Learned estimates of DFT results for possibly hypothetical materials (not calculations):

Within ML-r2SCAN+rVV10, Sc$_{3}$BiSb$_{3}$AsS$_{12}$ (P3m1, No. 156) (remark: without LO-TO splitting) is found to have a highest zone-center phonon of 363 cm⁻¹. Pr3Ag2BSe3O4 (C2/c) was studied in ML-r2SCAN meta-GGA (remark: without LO-TO splitting), where its highest zone-center phonon equals 1293 cm⁻¹. Fe$_{3}$RhC (I4/mmm, No. 139) was studied in ML-r2SCAN meta-GGA (remark: without LO-TO splitting), where its highest zone-center phonon equals 725 cm⁻¹. Within ML-HSE06 hybrid DFT, NdGeSbO$_{6}$ (P312, No. 149) (remark: without LO-TO splitting) is found to have a highest zone-center phonon of 722 cm⁻¹. CuCeGaO$_{4}$ (Imma, No. 74) was studied in ML-r2SCAN+U (remark: without LO-TO splitting), where its highest zone-center phonon equals 642 cm⁻¹. Ag3Li3Lu4O9 (R3m) was studied in ML-HSE06 hybrid DFT (remark: without LO-TO splitting), where its highest zone-center phonon equals 704 cm⁻¹. Y$_{3}$BSe$_{4}$O$_{2}$ (P2$_{1}$, No. 4) was studied in ML-r2SCAN meta-GGA (remark: without LO-TO splitting), where its highest zone-center phonon equals 1312 cm⁻¹. MgIrF$_{6}$ (P312, No. 149) was studied in ML-r2SCAN meta-GGA (remark: without LO-TO splitting), where its highest zone-center phonon equals 639 cm⁻¹. BaFe$_{3}$(AsO$_{4}$)$_{3}$ (P$\bar{1}$, No. 2) was studied in ML-r2SCAN+U (remark: without LO-TO splitting), where its highest zone-center phonon equals 884 cm⁻¹. RbSr$_{4}$La$_{4}$HO$_{11}$ (Pc, No. 7) was studied in ML-r2SCAN meta-GGA (remark: without LO-TO splitting), where its highest zone-center phonon equals 1545 cm⁻¹. Na$_{7}$LiAc$_{8}$C$_{16}$O$_{48}$ (Pmc2$_{1}$, No. 26) was studied in ML-PBE0 (remark: without LO-TO splitting), where its highest zone-center phonon equals 1701 cm⁻¹. Mg$_{4}$ZnHgS$_{6}$ (Cc, No. 9) was studied in ML-r2SCAN meta-GGA (remark: without LO-TO splitting), where its highest zone-center phonon equals 367 cm⁻¹. NiC$_{14}$O$_{23}$ (P4$_{2}$nm, No. 102) was studied in ML-r2SCAN+rVV10 (remark: without LO-TO splitting), where its highest zone-center phonon equals 1985 cm⁻¹. Within ML-r2SCAN meta-GGA, Ca2LuVO6 (P1) (remark: without LO-TO splitting) is found to have a highest zone-center phonon of 775 cm⁻¹. metaboric acid (P2$_{1}$, No. 4) was studied in ML-r2SCAN meta-GGA (remark: without LO-TO splitting), where its highest zone-center phonon equals 3182 cm⁻¹. Y4Mn4In3Te12Rh (P-3) was studied in ML-r2SCAN+rVV10 (remark: without LO-TO splitting), where its highest zone-center phonon equals 219 cm⁻¹.